Estimates for ideal, clean interfaces

Calculations on I4/mmm NbPd3(101) on a Fm-3m Au(111) substrate with estimated r2SCAN+rVV10 yield a work of separation of 3.85 J/m².
Calculations on Fm-3m Pb(110) on P4/ncc Sr3SiO5(110) with estimated r2SCAN+rVV10 (remark: this method failed a lab check: work of separation) yield a work of separation of 0.75 J/m².
With estimated r2SCAN+rVV10, we obtain for P6_3mc Ru7B3(0001) on a P-3m1 CaI2(0001) substrate (remark: this method failed a lab check: work of separation) a work of separation of 0.61 J/m².
With estimated r2SCAN+rVV10, we obtain for Pnma NiSi(011) on Cmc21 MoP2(010) a work of separation of 2.84 J/m².
With estimated r2SCAN+rVV10, we obtain for I4/mmm In(101) on a P-4m2 AlInAs2(001) [zincblende (100)] substrate (remark: this method failed a lab check: work of separation) a work of separation of 1.09 J/m².
Calculations on the interface between CuAu(101) and Nb-terminated Nb2AlC(0001) with estimated r2SCAN+rVV10 (remark: this method has passed no lab check, and failed one on pairs that react) yield a work of separation of 4.01 J/m².
Calculations on Fddd TiGe2(111) on a R-3m NaRhO2(10-14) substrate with estimated r2SCAN+rVV10 (remark: this method failed a lab check: work of separation) yield a work of separation of 1.61 J/m².
With estimated r2SCAN+rVV10, we obtain for P-6m2 LiPd(0001) on P42/mnm TiO2(110) (remark: this method failed a lab check: work of separation) a work of separation of 2.62 J/m².
With estimated r2SCAN+rVV10, we obtain for Cmcm TiSi2(001) on a P2/c ScNbO4(11-1) substrate (remark: this method failed a lab check: work of separation) a work of separation of 1.17 J/m².
With estimated r2SCAN+rVV10, we obtain for R-3m RbDyO2(10-14) on a P-3m1 SnSe2(0001) substrate a work of separation of 0.48 J/m².
With estimated r2SCAN+rVV10, we obtain for P-42_1m BaS3(100) on a Pnma SrCaGe(001) substrate a work of separation of 1.94 J/m².
With estimated r2SCAN+rVV10, we obtain for I4/mmm TaNi2(001) on I41/amd BaCu2O2(001) (remark: this method failed a lab check: work of separation) a work of separation of 2.03 J/m².
Calculations on Pmmn Ag3Sn(100) on a P-3m1 TiS2(0001) substrate with estimated r2SCAN+rVV10 (remark: this method failed a lab check: work of separation) yield a work of separation of 0.79 J/m².
Calculations on Pnma Ni3B(011) on a F-43m AlSb(110) substrate with estimated r2SCAN+rVV10 (remark: this method failed a lab check: work of separation) yield a work of separation of 2.65 J/m².
With estimated r2SCAN+rVV10, we obtain for P-3m1 ZrTe2(0001) on a R-3m Ba2PCl(01-12) substrate (remark: this method failed a lab check: work of separation) a work of separation of 0.47 J/m².
Calculations on R-3m RbSmSe2(10-14) on a C2/m SrBi2O4(100) substrate with estimated r2SCAN+rVV10 yield a work of separation of 0.37 J/m².
With estimated r2SCAN+rVV10, we obtain for P2_1/c Mg3P2O8(011) on a P2_1 HfZrO4(102) [ferroelectric hafnia (210)] substrate a work of separation of 1.24 J/m².
With estimated r2SCAN+rVV10, we obtain for Fm-3m NbN(100) on a P6/mmm TaB2(10-12) substrate a work of separation of 4.02 J/m².
Calculations on P6_3/mmc Cr2AlC(0001) on a Cmcm NbB(010) substrate with estimated r2SCAN+rVV10 yield a work of separation of 4.97 J/m².
With estimated r2SCAN+rVV10, we obtain for I4_1md NbP(001) on a Fm-3m Mg2Ge(111) substrate (remark: this method failed a lab check: work of separation) a work of separation of 2.13 J/m².
With estimated r2SCAN+rVV10, we obtain for P6/mmm SrAg5(0001) on a Pbcm PbO(100) substrate (remark: this method failed a lab check: work of separation) a work of separation of 0.62 J/m².
With estimated r2SCAN+rVV10, we obtain for P42/mnm TaO2(110) on I41/amd Sn(101) a work of separation of 0.97 J/m².
Calculations on Pnma NiGe(001) on a Pnma TiSi(210) substrate with estimated r2SCAN+rVV10 yield a work of separation of 2.3 J/m².
Calculations on Fd-3m CoAl2O4(110) on a Pnma Sb2Se3(100) substrate with estimated r2SCAN+rVV10 yield a work of separation of 0.8 J/m².
With estimated r2SCAN+rVV10, we obtain for Fm-3m HoS(100) on a R-3m CuRhO2(01-12) substrate (remark: this method failed a lab check: work of separation) a work of separation of 2.41 J/m².
Calculations on Pm-3m Cu3Au(100) on a Fd-3m C(110) substrate with estimated r2SCAN+rVV10 (remark: this method failed a lab check: work of separation) yield a work of separation of 3.37 J/m².
With estimated r2SCAN+rVV10, we obtain for Pm-3m TmAu(110) on an I4/mmm TiAl3(101) substrate a work of separation of 2.62 J/m².
With estimated r2SCAN+rVV10, we obtain for Pm-3m TmTl(111) on a Pm-3m PdCu3(100) substrate a work of separation of 2.84 J/m².
Calculations on P6_3/mcm Hf5Si3(10-11) on a Fd-3m MgAl2O4(110) substrate with estimated r2SCAN+rVV10 (remark: this method failed a lab check: work of separation) yield a work of separation of 1.64 J/m².
With estimated r2SCAN+rVV10, we obtain for Pm-3m NbRh3(110) on a Pnma GdGaO3(001) substrate (remark: this method failed a lab check: work of separation) a work of separation of 2.72 J/m².
With estimated r2SCAN+rVV10, we obtain for P63/mmc Sr(10-10) on Fddd RuGa2(001) (remark: this method failed a lab check: work of separation) a work of separation of 2.01 J/m².
Calculations on P-6m2 TaN(10-10) on an I4/mmm Ba4As2O(110) substrate with estimated r2SCAN+rVV10 (remark: this method failed a lab check: work of separation) yield a work of separation of 0.71 J/m².